Calculated results with some random noise added

- α-Al2O3, Al vacancy and N substituting for O on neighbouring sites: approximate HSE06 (remark: N_O–v_Al(+1) can rearrange into a lower defect; N_O–v_Al can rearrange into a lower defect) depth of the +1/0 level below the CBM 5.65 eV
- HfO2 in Pca21, Sr_Hf substitutional defect paired with Mg on the Hf sublattice at nearest-neighbour distance: approximate HSE06 (remark: the host may rearrange around Mg_Hf–Sr_Hf(0); the host may rearrange around Mg_Hf–Sr_Hf(-2)) energy of the 0/-2 transition below the conduction band bottom 4.6 eV
- 4H-SiC, Ti_Si-V_Si pair: approximate HSE06 (remark: Ti_Si–v_Si(+1) can rearrange into a lower defect; Ti_Si–v_Si(0) can rearrange into a lower defect; Ti_Si–v_Si can rearrange into a lower defect) transition level below conduction band (+1/0) 3.36 eV